Estimated by a model fitted to DFT

Q: What does estimated HSE06 give for Ga on Ge's site next to Zn on Ge's site in Ge-I (remark: shallow levels aren't counted)?
A: The position of the -1/-2 level above the VBM is 0.27 eV.

Q: What does ML-estimated HSE06 give for As at a C site paired with Mo at a C site in diamond (C) (remark: shallow levels aren't counted)?
A: The transition level above valence band (+2/+1) is 1.58 eV.

Q: What does ML-estimated HSE06 give for the La_In substitutional defect paired with Ge at a site normally held by In at nearest-neighbour distance in InGaZnO4 (space group P2/m) (an ordered alloy)?
A: The association energy for Ge_In(+1) + La_In(0) → Ge_In–La_In(+1) is 0.16 eV.

Task: estimate the surrogate HSE06 result for a vacancy of O next to interstitial F in α-quartz SiO2.
Answer: fixed-charge binding energy (q = +1) 4.79 eV

Task: estimate the ML-HSE06 result for a nearest-neighbor pair of a Cu_i interstitial and Al at a Hf site in monoclinic HfO2 (space group P21/c) (remark: shallow levels aren't counted).
Answer: 0/-2 ionization level above the VBM 5.15 eV

Q: What does surrogate r2SCAN give for Cl on interstitial sites [+3] in In2O3 (space group Ia-3) (bixbyite)?
A: The migration energy is 1.69 eV.

Task: estimate the ML-predicted HSE06 result for P on the O sublattice next to the Al monovacancy in theta-Al2O3 (remark: shallow levels aren't counted).
Answer: -3/-4 thermodynamic level below the CBM 1.81 eV

Task: estimate the surrogate HSE06 result for the 1NN complex of O at a site normally held by Si with one Al atom in place of a host Si atom in 4H-SiC (space group P63mc).
Answer: binding energy of the complex formed via Al_Si(-1) + O_Si(0) → Al_Si–O_Si(-1) 0.41 eV

Task: estimate the ML-predicted HSE06 result for the Si-on-N substitution with the Ca_Al substitutional defect as its nearest neighbour in wurtzite AlN (space group P63mc).
Answer: pair binding energy at total charge +1 1.92 eV

Task: estimate the ML-r2SCAN result for O_As with a neighbouring V_As, q = -2 in GaAs (zinc-blende).
Answer: diffusion barrier 2.75 eV

Task: estimate the ML-predicted HSE06 result for a complex of Ca substituting for Zr and Si on the O site in monoclinic ZrO2 (space group P21/c).
Answer: binding energy (positive if they attract) (Ca_Zr(-2) + Si_O(-2) → Ca_Zr–Si_O(-4)) -0.87 eV

Q: What does surrogate HSE06 give for the N_O-W_Ga pair in β-Ga2O3?
A: The fixed-charge binding energy (q = 0) is 0.83 eV.

Task: estimate the estimated HSE06 result for one Ag atom in place of a host Si atom and a single C interstitial side by side in silicon.
Answer: stabilization energy of the pair in Ag_Si(0) + C_i(0) → Ag_Si–C_i(0) 1.44 eV

Q: What does ML-estimated HSE06 give for Ni substituting for Ga paired with a V_Ga vacancy in wurtzite GaN?
A: The binding energy for Ni_Ga(0) + v_Ga(0) → Ni_Ga–v_Ga(0) is 0.85 eV.

Q: What does ML-estimated HSE06 give for the nearest-neighbour configuration of Sn on the Si sublattice and B at a site normally held by Si in hafnon, HfSiO4 (remark: shallow levels aren't counted)?
A: The energy of the +1/0 transition above the valence band top is 0.84 eV.

Task: estimate the ML-predicted r2SCAN result for interstitially diffusing Br in the +1 charge state in CaF2 (fluorite-type).
Answer: rate-limiting migration barrier 1.11 eV

Q: What does ML-predicted HSE06 give for one Sb atom in place of a host Ge atom immediately neighbouring the Lu-on-Ge substitution in alpha-quartz GeO2?
A: The binding energy (positive if they attract) (between neutral defects) is 3.8 eV.

Q: What does surrogate HSE06 give for substitutional Nb on the Zn sublattice paired with substitutional P on the O sublattice in wurtzite ZnO (remark: shallow levels aren't counted)?
A: The transition level above valence band (+3/+2) is 0.03 eV.

Q: What does ML-HSE06 give for Co at an interstitial site paired with interstitial Li at nearest-neighbour distance in bulk 2H-MoS2 (remark: shallow levels aren't counted)?
A: The energy of the +2/+1 transition above the valence band top is 0.88 eV.

Q: What does surrogate HSE06 give for a complex of C substituting for O and a P atom occupying a Sn site in rutile SnO2 (space group P42/mnm) (remark: shallow levels aren't counted)?
A: The transition level for +3/0 relative to the VBM is 2.45 eV.

Task: estimate the ML-estimated HSE06 result for Se on the Ge site beside C in place of one Ge atom in SiGe, ordered as zinc blende (the real alloy is random) (remark: shallow levels aren't counted).
Answer: transition level above valence band (+1/0) 0.67 eV

Task: estimate the estimated HSE06 result for the B interstitial carrying total charge +1 in Sc2O3 (space group Ia-3) (bixbyite).
Answer: migration barrier 1.58 eV

Task: estimate the ML-HSE06 result for a Cl_i interstitial paired with a Co_i interstitial in MgO (space group Fm-3m) (remark: shallow levels aren't counted).
Answer: transition level above valence band (-1/-2) 6.36 eV

Q: What does estimated HSE06 give for a Sr atom occupying an Al site next to a Zr_Al substitution in zinc-blende AlAs (remark: shallow levels aren't counted)?
A: The +2/+1 charge-state transition energy above the VBM is 0.05 eV.